Machine-learning estimates, not calculations

With ML-HSE06, we obtain for a Re atom occupying a Hf lattice site paired with a Hf vacancy defect (Re_Hf–Vac_Hf) in ferroelectric orthorhombic HfO2 (remark: shallow levels aren't counted) a (6-/7-) thermodynamic transition level above the valence band edge of 5.6 eV.